| Compound | Space group | System | Functional | Change of net moment [μB] |
|---|---|---|---|---|
| Fe$_3$Ge$_4$ | C2/m | neutral V$_\text{Ge}$ center, Ge-rich chemical potentials | ML-DFT (r2SCAN) | 1.02 |